Rough figures, taken from calculations and perturbed at random

crystal & symmetry & system & functional & remark & result \\
\hline
SiC & - & Fe on interstitial sites, q = 0, 3C, unpaired electrons: 2 & approximate HSE06 & - & activation energy for migration (in all three dimensions) 3.14 eV \\
hcp titanium & - & vacancy-mediated vanadium diffusion on the titanium sublattice & approximate r²SCAN & The search reached its limit of time before it had tried every likely hop, so a lower path is likelier than usual & 3D migration barrier 0.43 eV \\
ZnS & - & -1 state of interstitially diffusing F, zinc-blende & approximate r2SCAN & - & activation energy for migration (in all three dimensions) 1.53 eV \\
quartz-type GeO2 & - & F_int^-1 & approximate HSE06 & - & migration enthalpy (along [0 0 1]) 0.36 eV \\
Sc2O3 & Ia-3 & migration of interstitial Zr, bixbyite, charge +2 & approximate r2SCAN & - & rate-limiting migration barrier (in all three dimensions) 1.43 eV \\
ZnSe & - & +2 state of interstitial C atoms, zinc-blende & approximate r2SCAN & - & hopping barrier for long-range diffusion (in all three dimensions) 0.32 eV \\
Si & Fd-3m & Sb migration by the interstitial mechanism, diamond-cubic, charge +1 & approximate HSE06 & In r2SCAN a form with the displaced host atom further from the guest, or the host further rearranged, lies up to 0.3 eV below the lowest compact form & long-range migration barrier (in all three dimensions) 0.54 eV \\
BN & F-43m & Ca_B + V_B complex carrying total charge -4, zinc-blende & approximate HSE06 & - & migration barrier (in all three dimensions) 4.4 eV \\
SiGe, ordered as zinc blende (the real alloy is random) & - & Au(i) in the +1 charge state & approximate r2SCAN & - & diffusion barrier (in all three dimensions) 0.19 eV \\
YOF & - & H_int(-1), rhombohedral & approximate HSE06 & - & migration barrier (in all three dimensions) 1.48 eV \\
rock-salt MgO & - & Pt_int, q = 0 & approximate r2SCAN & - & activation energy for migration (in all three dimensions) 0.59 eV \\
GaAs & - & 0 state of W on interstitial sites, zinc-blende & approximate r2SCAN & At the highest saddle the closed shell isn't the lowest electronic state; If the spin changes on the way, to 2 unpaired electrons, the barrier in r2SCAN in the smaller cell could be as low as 1.54 eV & migration barrier (in all three dimensions) 1.9 eV \\